Approximate values from a learned model for known or invented materials (not simulated directly).

When mercury gallium chloride (HgGaCl4) (P-1) is calculated with ML-HSE06, the predicted band gap is 3.83 eV.

We ran ML-HSE06 on barium tetragermanate (Pnc2) and found that its predicted band gap is 5.10 eV.

When francium cesium tungsten chloride (FrCsW6Cl18) (P-3) is calculated with ML-HSE06, the predicted band gap is 2.23 eV.

We ran ML-HSE06 on scandium chromium oxide (ScCr3O9) (Cc) and found that its predicted band gap is 1.92 eV.

When SnAl8Zn15Na8O32 (I-4) is calculated with ML-GW (G0W0@r²SCAN), the predicted band gap is 2.91 eV.

When MnW17S36 (Amm2) is calculated with ML-HSE06+D3, the predicted band gap is 0.15 eV.

When InZnGeN3 (C222_1) is calculated with ML-HSE06, the predicted band gap is 1.94 eV.

We ran ML-HSE06 on La2O2(SeO3) (Pc) and found that its predicted band gap is 5.09 eV.

We ran ML-GW (G0W0@r²SCAN) on ordered Cs2KSb0.5As0.5 (P-6m2) and found that its predicted band gap is 1.05 eV.

When lithium beryllium aluminum antimonide (LiBeAl2Sb3) (P6_3) is calculated with ML-HSE06, the predicted band gap is 1.31 eV.

When Mn3GdCsGe3O11 (Cmcm) is calculated with ML-HSE06, the predicted band gap is 3.17 eV.

When HoAgTeS (P3m1) is calculated with ML-HSE06 (remark: 4f levels left out), the predicted band gap is 2.14 eV.

We ran ML-HSE06 on bismuth gallium oxide (BiGa3O6) (P4_2/nmc) and found that its predicted band gap is 4.06 eV.

We ran ML-GW (G0W0@HSE06) on SrRaPoF2 (I4/mmm) and found that its predicted band gap is 3.60 eV.

When ceric molybdate (P-3m1) is calculated with ML-HSE06, the predicted band gap is 3.65 eV.

We ran ML-HSE06 on nickel cobalt selenide (Ni2CoSe6) (Pbca) and found that its predicted band gap is 0.00 eV.

We ran ML-HSE06 on copper lanthanum oxide (CuLa3O6) (C2/m) and found that its predicted band gap is 2.35 eV.

We ran ML-HSE06 on CdK3CsAsP (R3m) and found that its predicted band gap is 1.29 eV.

We ran ML-HSE06 on manganese zinc selenide (MnZn3Se4) (P2_1) and found that its predicted band gap is 2.56 eV.

We ran ML-HSE06 on B3GeO8 (C222) and found that its predicted band gap is 1.91 eV.

When ordered Sr2TiSn0.5Ge0.5O6 (C2/m) is calculated with ML-HSE06, the predicted band gap is 4.08 eV.

We ran ML-DD-r²SCANH with spin-orbit coupling on magnesium ruthenium oxide (Mg2RuO4) (Fd-3m) and found that its predicted band gap is 2.28 eV.

When Zn8HfSi7Sb16 (I-4) is calculated with ML-HSEsol, the predicted band gap is 0.99 eV.

When Mg2MoAu2F15 (Pmc21) is calculated with ML-GW (G0W0@r²SCAN), the predicted band gap is 3.81 eV.